ML-r²SCAN predicts that Y2AlSi2 [Pmmn] has an interband ε2 (1.25 eV) of 22.5.
ML-HSEsol gives SrO2 [Cmce] a predicted least direct gap of 4.99 eV.
ML-r2SCAN+U gives monoclinic CsKHgTe₂O₆ [P2₁/m] a volume of 21.2 Å³/atom.
ML-r2SCAN+U and HSE06 predicts that orthorhombic Ga₂CuFeO₆ [Cmc2₁] has a largest shear thickness coupling k2 of 1.2 %.
ML-r2SCAN+U gives orthorhombic Cr₂Cu₉SO₁₂ [P2₁2₁2] a net magnetic moment of 0.002 μB/atom.
ML-r2SCAN+rVV10 gives rhombohedral Rb₂LaSb₄O₁₂Br [R-3] a density of 5.10 g/cm³.
ML-r²SCAN gives LaIr2Ga5 [Immm] a net magnetic moment of 0.000 μB/atom.
ML-r2SCAN+rVV10 predicts that monoclinic KH₂₀C₂₆N₃O₁₀ [Cm] has a predicted gap slope with log volume of 0.67 eV.